{"compound": "Ba8Rh2O", "space_group": "No. 12", "method": "ML-r2SCAN+rVV10", "transverse sound speed [km/s]": 1.122}
{"compound": "In3Sn10AsSe14", "space_group": "No. 62", "method": "ML-DFT (r2SCAN)", "transverse sound speed [km/s]": 1.71}
{"compound": "Rb6U9Si4Po2O42", "space_group": "No. 2", "method": "ML-DFT (r2SCAN)", "transverse sound speed [km/s]": 2.12}
{"compound": "SrMg3GeN4", "space_group": "No. 8", "method": "ML-DFT (r2SCAN)", "transverse sound speed [km/s]": 4.17}
{"compound": "S2Rh4AlSi3", "space_group": "No. 115", "method": "ML-DFT (r2SCAN)", "transverse sound speed [km/s]": 2.85}
{"compound": "CaLa2Rh6", "space_group": "No. 14", "method": "ML-DFT (r2SCAN)", "transverse sound speed [km/s]": 2.06}
{"compound": "LaSc2In3S6", "space_group": "No. 12", "method": "ML-r2SCAN+rVV10", "transverse sound speed [km/s]": 2.41}
{"compound": "BBO", "space_group": "No. 97", "method": "ML-DFT (r2SCAN)", "transverse sound speed [km/s]": 2.56}